Ba4Sr6Pd5Se5S15 [#194] by ML-HSE06 => high-frequency dielectric constant ε_∞ 6.6